Surrogate-model predictions

When MoSi2-type OsAl2 (001) on monoclinic TaON (11-1) is calculated with ML-r2SCAN+rVV10, the interface separation energy is 2.24 J/m².
When tetragonal BiOI (001) on half-Heusler TmNiSb (100) is calculated with ML-r2SCAN+rVV10, the interface separation energy is 0.76 J/m².
We ran ML-r2SCAN+rVV10 on orthorhombic TiSi (001) on hexagonal ZrNi3 (10-10) and found that its interface separation energy is 3.78 J/m².
We ran ML-r2SCAN+rVV10 on rhombohedral Sr2NBr (10-11) on cubic NaCl (100) and found that its interface separation energy is 0.36 J/m².
We ran ML-r2SCAN+rVV10 on orthorhombic CrB (010) on trigonal Ag2F (10-10) and found that its interface separation energy is 2.95 J/m².
We ran ML-r2SCAN+rVV10 on B2 TiRe (100) on cubic V3Si (100) and found that its interface separation energy is 5.8 J/m².
When cubic TmAu (110) on L12 CuAu3 (110) is calculated with ML-r2SCAN+rVV10, the interface separation energy is 2.99 J/m².
We ran ML-r2SCAN+rVV10 on cubic LaRh2 (111) on hcp Tl (10-11) and found that its interface separation energy is 1.97 J/m².